Approximate values from a learned model for possibly hypothetical materials (not first-principles results)

- diyttrium carbide deposited on silicon(100), with Mo segregation: ML-DFT (r2SCAN) γ_int -0.18 J m-2
- indium bismuthide deposited on diamond(111): ML-DFT (r2SCAN) γ_int 3.74 J m-2
- TiN on 4H-SiC(0001): ML-DFT (r2SCAN) γ_int 1.05 J m-2
- ScAu deposited on indium arsenide (100): ML-DFT (r2SCAN) γ_int -0.14 J m-2
- BeCu on AlGaN2(0001): ML-DFT (r2SCAN) γ_int 0.11 J m-2
- TiCu2Al deposited on 3C-SiC(110): ML-DFT (r2SCAN) γ_int 2.08 J m-2
- titanium disilicide deposited on Ga2AsP(110): ML-DFT (r2SCAN) γ_int 1.16 J m-2
- NbNi3 on Ge(110): ML-DFT (r2SCAN) γ_int 0.69 J m-2
- cobalt distannide deposited on aluminum phosphide (110): ML-DFT (r2SCAN) γ_int 0.96 J m-2
- titanium hydride deposited on AlGaN2(0001): ML-DFT (r2SCAN) γ_int -0.62 J m-2
- VNi3 deposited on aluminum antimonide (001): ML-DFT (r2SCAN) γ_int 0.63 J m-2
- Ti2In5 deposited on gallium nitride (0001): ML-DFT (r2SCAN) γ_int 0.69 J m-2